Estimates for ideal, clean interfaces

At the ML-estimated r²SCAN+rVV10 level, TaN(101̄1) (P6̄m2) on a WP₂(010) substrate shows a work of separation (WoS) of 2.94 J/m2.

At the ML-estimated r²SCAN+rVV10 level, TaSb₂(101̄) on a LaCu₂(0001) substrate shows a work of separation (WoS) of 2.04 J/m2.

At the ML-estimated r²SCAN+rVV10 level, P6/mmm LaZn5(0001) on P-3m1 Hf2N2S(0001) (remark: this method failed a lab check: work of separation) shows a work of separation (WoS) of 1.37 J/m2.

At the ML-estimated r²SCAN+rVV10 level, Ti₃Se₄(101̄0) on an YZn(110) substrate shows a work of separation (WoS) of 1.93 J/m2.

According to ML-estimated r²SCAN+rVV10, ThGe(100) on a ZrRh₃(100) substrate has a work of separation (WoS) of 3.93 J/m2.

At the ML-estimated r²SCAN+rVV10 level, Ta(111) on a CaO₂H₂(0001) substrate (remark: this method failed a lab check: work of separation) shows a work of separation (WoS) of 1.03 J/m2.

According to ML-estimated r²SCAN+rVV10, AgMg(110) on ReO3(110) (rhenium trioxide structure) (remark: this method has passed no lab check, and failed one on pairs that react) has an interfacial cleavage energy of 1.57 J/m2.

According to ML-estimated r²SCAN+rVV10, Cu₃Al(100) on a V₆C₅(0001) substrate has a work of separation (WoS) of 3.92 J/m2.

At the ML-estimated r²SCAN+rVV10 level, I4/mcm Ta2Ni(101) on Fd-3m C(100) (remark: this method failed a lab check: work of separation) shows a work of separation (WoS) of 4.73 J/m2.

At the ML-estimated r²SCAN+rVV10 level, MnIr(112) on a Cu(111) substrate shows a work of separation (WoS) of 3.38 J/m2.

According to ML-estimated r²SCAN+rVV10, ZrB₂(101̄1) on a BaSiN₂(010) substrate (remark: this method failed a lab check: work of separation) has a work of separation (WoS) of 0.85 J/m2.

At the ML-estimated r²SCAN+rVV10 level, P63/mmc Cr2AlC(10-10) on I41/amd Sn(110) shows a work of separation (WoS) of 1.72 J/m2.